README: all listed values are machine-learned estimates of what the stated method would give and should not be cited as calculations or measurements. Some random noise has been added.

Evaluating the pair binding strength (energy by which the neutral pair lies below its separate neutral constituents) for the Te_O substitutional defect adjacent to Sb substituting for La in La2O3 (P-3m1) with ML-predicted HSE06 gives 0.5 eV.
The entry for one Be atom in place of a host Si atom and Sb occupying one O site side by side in zircon, ZrSiO4 records the ML-predicted HSE06 binding energy (drop in energy from two distant neutral defects to one neutral pair) as 5.2 eV.
For the interfacial work of separation (both surfaces relaxed, impurity retained by the one that binds it more strongly) for the Re(0001)/rock salt-type TiC(110) interface with 0.60 ML of Al (remark: not checked against measurements), the ML-predicted r2SCAN value is about 3.5 J/m².
ML-predicted HSE06 predicts the binding energy (drop in energy from two distant neutral defects to one neutral pair) for Mg substituting for Ge paired with one Au atom in place of a host Ge atom at nearest-neighbour distance in germanium to be about 1.2 eV.
For a defect pair in germanium with interstitial Zr next to an interstitial Li atom, the ML-predicted HSE06 neutral binding energy (referenced to the two isolated neutral defects, positive if pairing is favoured) is 0.72 eV.
Applied to the S interstitial as a nearest neighbour of substitutional As on the O site in bixbyite Sc2O3, ML-predicted HSE06 gives the pair dissociation energy (energy needed to split the neutral pair into isolated neutral defects) as about 1.5 eV.
The ML-predicted HSE06 value of the pairing energy (isolated neutral defects minus neutral pair, positive if bound) for SiGe, ordered as zinc blende (the real alloy is random) with the Ta-on-Si substitution sitting right next to the Cr_Si substitutional defect is 1.2 eV.
